Crystal; Symmetry; Functional; 633 nm reflectance [%]
In3PtFe5; P63/mcm; ML-r2SCAN meta-GGA; 58
InRuMg; Cmcm; ML-r2SCAN meta-GGA; 47
ZnRhScY; F-43m; ML-r2SCAN meta-GGA; 40
Zn16Ga4PdPt; Immm; ML-r2SCAN meta-GGA; 74
Sn4Fe3Zr2Y12La4; P6/mmm; ML-r2SCAN meta-GGA; 52
Y4Zn3In; I4/mmm; ML-r2SCAN meta-GGA; 53
KAgAu; Cmcm; ML-r2SCAN+rVV10; 45
Zn2SbO4; I41/amd; ML-r2SCAN+U; 9